Estimates only: a machine-learned model predicted what each named method would give, and no value below is a calculation or measurement. Some random noise has been added.

The segregation energy (minimum dopant energy over interface sites minus its energy within the semiconductor) that ML-predicted DFT-r2SCAN assigns to substitutional As at the interface that silicon(111) forms with Hf₅Ge₃ (remark: an idealized interface) is -1.0 eV.
For interstitial Mn at the interface of silicon(110) with an overlayer of Pt₂Sn₃ (remark: an idealized interface), the segregation energy (final minus initial energy as the dopant leaves the semiconductor interior for the best interface site) expected from ML-predicted DFT-r2SCAN is -1.1 eV.
Next is an interstitial Ag atom located at the silicon(110)/TiIr boundary (remark: an idealized interface), where ML-predicted DFT-r2SCAN puts the energy of segregation (dopant at the optimal interface site minus dopant in the semiconductor) at -1.6 eV.
Density functional theory with ML-predicted DFT-r2SCAN puts the interface segregation energy for an extra Ti atom between lattice sites at an interface site in the vanadium/germanium(001) stack (remark: an idealized interface) at about -2.6 eV.
When one Ni atom in an interstitial position at an interface site in the Nb₃Rh/silicon(001) stack (remark: an idealized interface) is treated with ML-predicted DFT-r2SCAN, the segregation energy (negative when the best interface site is more stable than a site inside the semiconductor) is -1.44 eV.
Applied to a substitutional Te atom at an interface site in the zinc (hcp)/SiGe(110) stack (remark: an idealized interface), ML-predicted DFT-r2SCAN gives the segregation energy (final minus initial energy as the dopant leaves the semiconductor interior for the best interface site) as -2.1 eV.
For an extra Au atom between lattice sites at the dimolybdenum carbide/SiGe(001) interface (remark: an idealized interface), the segregation energy (dopant energy at the best interface site minus that inside the semiconductor) expected from ML-predicted DFT-r2SCAN is about -2.4 eV.
ML-predicted DFT-r2SCAN predicts the interfacial segregation energy (energy at the preferred interface site, taking the semiconductor interior as zero) for an extra Mo atom between lattice sites located at the silicon(111)/VIr boundary (remark: an idealized interface) to be -2.22 eV.
With the ML-predicted DFT-r2SCAN functional, the segregation energy (minimum dopant energy over interface sites minus its energy within the semiconductor) for the Nb₃Pt/silicon(110) interface with interstitial Mn (remark: an idealized interface) works out to -2.3 eV.
The ML-predicted DFT-r2SCAN prediction for the segregation energy (energy change on moving the dopant from inside the semiconductor to its most stable interface site) of the Au_i defect sitting between the zirconium monogermanide film and the silicon(111) surface (remark: an idealized interface) is -2.4 eV.
